Output of a DFT surrogate for possibly hypothetical materials (not simulated directly).

compound & symmetry & case & method & remark & result \\
\hline
film of InAs(110) [F$\bar{4}$3m] on CdTe(110) [F$\bar{4}$3m] & - & - & ML-r²SCAN+rVV10 with HSE06 band edges & - & valence band offset of InAs with respect to CdTe 0.3 eV \\
SrSO$_4$ & C2 & - & ML-r2SCAN & - & B$_0$ 57 GPa \\
Bi$_2$ScO$_4$Cl & P4/mmm & - & ML-r²SCAN0 & - & predicted E$_{gap}$ 3.9 eV \\
a-As$_3$Ge$_{48}$Se$_{37}$Te$_{12}$ & - & - & ML-r²SCAN with HSE06's shift & a learned potential made the glass; this method failed a lab check & predicted Tauc gap energy E$_T$ 0.7 eV \\
Rb$_3$CeBr$_6$ (rubidium cerium bromide) & P2$_1$/c & - & ML-r²SCAN+U+rVV10 & - & ΔH$_f$ -2.1 eV atom⁻¹ \\
Cd$_3$Se$_2$S & Cc & vanadium substitutional on cadmium & an ML model of the study of a defect (r²SCAN+rVV10, against HSE06's band edges, with one trapped carrier's self-interaction removed) & further charges may be stable & ΔE$_f$ of the defect at midgap under optimal growth conditions for its formation 0.8 eV \\
Li$_3$Fe$_2$O$_5$ (lithium iron oxide) & C2/c & - & ML-r²SCAN+rVV10 & without LO-TO splitting & top zone-centre optical mode 637 cm-1 \\
ordered TiGe$_{0.5}$Si$_{0.5}$ & P2$_1$/m & (012) facet & ML-RPBE & - & RPBE ΔE$_{ads}$(*S) -1.6 eV \\
Hf5Ge3 on Ga2AsP(001) & - & - & ML-r2SCAN & - & interfacial energy 0.3 J m-2 \\
InAl3P4 & P-43m & P vacancy & ML-r²SCAN with HSE06 band edges & further charges may be stable & donor level (0/1+) above E$_v$ 1.6 eV \\
a-Ga$_{0.43}$In$_{0.35}$Al$_{0.14}$Zn$_{0.08}$O$_{1.46}$ & - & - & ML-r2SCAN & a learned potential made the glass & ε(0) 13 \\
HfSiS–single-layer Bi$_2$Te$_3$ interface & - & - & ML-r²SCAN+rVV10 with HSE06 band edges & this method failed a lab check & n-type Schottky barrier -0.3 eV \\
BaZn(CO3)F2 & P63/m & N on O's site, in the growth that favours it most & ML-r²SCAN with HSE06 band edges & further charges may be stable & formation energy with the Fermi level at midgap 2.4 eV \\
a-Te$_{0.76}$Y$_{0.24}$O$_{1.88}$ & - & - & ML-r2SCAN & a learned potential made the glass & predicted bandgap energy with band tails included 2.6 eV \\
K2CaTi(C2O4)4·8H2O & I-4 & - & ML-r²SCAN+rVV10 & - & electron band mass 16 mₑ \\
RhAsS$_3$ & R$\bar{3}$ & - & ML-r2SCAN & - & shear modulus 17 GPa \\
Sb$_3$Ni$_3$O$_{11}$ & Pn$\bar{3}$ & neutral oxygen vacancy defect, O-rich & ML-r2SCAN & - & ΔE$_f$ 2.2 eV \\
SmRhGe & Pnma & (100) surface & ML-r2SCAN & - & E$_{vac}$ − E$_F$ 2.5 eV \\
Ga4O5 & C2 & - & ML-r²SCAN+U & - & ΔH$_f$ -1.9 eV atom⁻¹ \\
Rh$_2$Si$_2$O$_7$ & C2/c & - & ML-HSE06 & - & predicted E$_{gap}$ 3.0 eV \\
Mg$_3$(BO$_3$)As & P6$_3$/mmc & oxygen-on-arsenic antisite defect & ML-r²SCAN with HSE06 band edges & further charges may be stable & donor level (0/1+) above E$_v$ 2.1 eV \\
YCuSe2 & P3m1 & - & ML-r²SCAN and r²SCAN+rVV10 & - & static k value 15 \\
Nb$_3$WSe$_8$ (niobium tungsten selenide) & Cm & - & ML-r²SCAN+rVV10 & - & B$_0$ 47 GPa \\
β-(Al$_{0.625}$Ga$_{0.375}$)$_2$O$_3$/β-Ga$_2$O$_3$ heterojunction grown on β-Al$_{1.25}$In$_{0.25}$Ga$_{0.5}$O$_3$(010) & - & - & an ML model of a dielectric-dependent hybrid + SOC & this method failed a lab check & valence band offset of β-Al$_{1.25}$Ga$_{0.75}$O$_3$ with respect to β-Ga$_2$O$_3$ -0.1 eV \\
Ti3B & I-4 & - & ML-r2SCAN & - & predicted E$_{gap}$ 0.0 eV \\
a-Al$_2$O$_3$ covered by largely disordered La$_3$Ni & - & - & ML-r2SCAN & a learned potential made the glass; this method failed a lab check & effective metal work function 3.3 eV \\
AlZn3Cu4 & Pm-3 & (201) surface & ML-r2SCAN & - & E$_{vac}$ − E$_F$ 4.6 eV \\
Zr$_2$Si–InAs(001) interface & - & - & ML-r²SCAN with HSE06 band edges & this method failed a lab check & n-type Schottky barrier -0.4 eV \\
Al$_3$Ni$_2$RhS$_8$ (aluminum nickel rhodium sulfide) & Pm & nickel vacancy hopping, ion charge: 2, path: the easiest & ML-r²SCAN+U on a learned potential's paths & - & diffusion barrier 1.2 eV \\
C$_{10}$H$_{12}$FNO$_3$ & P2$_1$ & - & ML-r²SCAN and r²SCAN+rVV10 & - & static k value 3.7 \\
a-Ge$_{15}$Sb$_{46}$Se$_{39}$ & - & - & ML-r²SCAN+rVV10 & a learned potential made the glass & mass density 5.4 g cm⁻³ \\
MgSiH$_5$C$_9$IO$_6$ & P$\bar{1}$ & - & ML-r²SCAN+rVV10 & - & ΔH$_f$ -0.8 eV atom⁻¹ \\